Machine-learning estimates, not calculations

1. cubic thorium monophosphide (100) grown on cubic lead sulfide (100): estimated r2SCAN+rVV10 (remark: this method failed a lab check: work of separation) ideal work of separation (W$_{sep}$) 1.47 J/m²
2. P-3m1 TiSe2(0001) on I4/mmm PbF4(001): estimated r2SCAN+rVV10 (remark: this method failed a lab check: work of separation) ideal work of separation (W$_{sep}$) 0.31 J/m²
3. Pm-3n Nb3Ge(100) on Pm-3m VRh3(110): estimated r2SCAN+rVV10 ideal work of separation (W$_{sep}$) 5.41 J/m²
4. cubic hafnium nitride (100) grown on hexagonal Mo$_2$GaC(10-10): estimated r2SCAN+rVV10 ideal work of separation (W$_{sep}$) 3.14 J/m²
5. hexagonal tantalum diboride (0001) grown on hexagonal gallium nitride (11-20): estimated r2SCAN+rVV10 (remark: this method failed a lab check: work of separation) ideal work of separation (W$_{sep}$) 3.25 J/m²
6. rhombohedral indium fluoride (01-12) grown on orthorhombic gold(III) oxide (010): estimated r2SCAN+rVV10 ideal work of separation (W$_{sep}$) 1.08 J/m²
7. cubic lanthanum monosulfide (100) grown on cubic actinium(100): estimated r2SCAN+rVV10 ideal work of separation (W$_{sep}$) 1.39 J/m²
8. trigonal GST(0001) grown on monoclinic hafnium triselenide (001): estimated r2SCAN+rVV10 ideal work of separation (W$_{sep}$) 0.3 J/m²
9. trigonal silver subfluoride (01-11) grown on tetragonal silver zinc tin sulfide (001): estimated r2SCAN+rVV10 (remark: this method failed a lab check: work of separation) ideal work of separation (W$_{sep}$) 0.75 J/m²
10. hexagonal hafnium(10-11) grown on orthorhombic potassium sulfate (100): estimated r2SCAN+rVV10 (remark: this method failed a lab check: work of separation) ideal work of separation (W$_{sep}$) 0.82 J/m²
11. cubic ScRh$_3$(111) grown on hexagonal Zr$_2$N$_2$S(0001): estimated r2SCAN+rVV10 (remark: this method failed a lab check: work of separation) ideal work of separation (W$_{sep}$) 2.57 J/m²
12. cubic PtIn$_2$(110) grown on orthorhombic Pd$_3$S(001): estimated r2SCAN+rVV10 ideal work of separation (W$_{sep}$) 2.44 J/m²
13. cubic yttrium sesquicarbide (110) grown on orthorhombic lanthanum indate (001): estimated r2SCAN+rVV10 (remark: this method failed a lab check: work of separation) ideal work of separation (W$_{sep}$) 2.62 J/m²
14. Pnma LaRhO3(001) on Amm2 BaTiO3(010): estimated r2SCAN+rVV10 ideal work of separation (W$_{sep}$) 2.93 J/m²
15. I-4 Zr3Te(110) on P4/mmm MnPd(101): estimated r2SCAN+rVV10 ideal work of separation (W$_{sep}$) 3.74 J/m²
16. film of CuPd(110) on hafnium silicate (101): estimated r2SCAN+rVV10 (remark: this method failed a lab check: a work of adhesion's change between two substrates) separation work 1.31 J/m²
17. Fm-3m TaC(100) on Fm-3m HfB12(100): estimated r2SCAN+rVV10 ideal work of separation (W$_{sep}$) 3.19 J/m²
18. cubic beryllium carbide (111) grown on tetragonal hafnium oxide (001): estimated r2SCAN+rVV10 ideal work of separation (W$_{sep}$) 1.25 J/m²
19. cubic niobium(110) grown on cubic VFeSb(110): estimated r2SCAN+rVV10 (remark: this method failed a lab check: work of separation) ideal work of separation (W$_{sep}$) 3.89 J/m²
20. rhombohedral indium monoselenide (0001) grown on titanium dioxide (100) [P4$_2$/mnm]: estimated r2SCAN+rVV10 ideal work of separation (W$_{sep}$) 0.2 J/m²
21. cubic calcium oxide (100) grown on tetragonal zinc antimonate (100): estimated r2SCAN+rVV10 ideal work of separation (W$_{sep}$) 0.72 J/m²
22. cubic zirconia(111) grown on rhombohedral gallium germanium telluride (0001): estimated r2SCAN+rVV10 ideal work of separation (W$_{sep}$) 0.27 J/m²
23. cubic copper(111) grown on cubic ScNi$_2$(111): estimated r2SCAN+rVV10 ideal work of separation (W$_{sep}$) 3.94 J/m²
24. orthorhombic chromium monoboride (111) grown on cubic YNi$_2$(100): estimated r2SCAN+rVV10 ideal work of separation (W$_{sep}$) 3.84 J/m²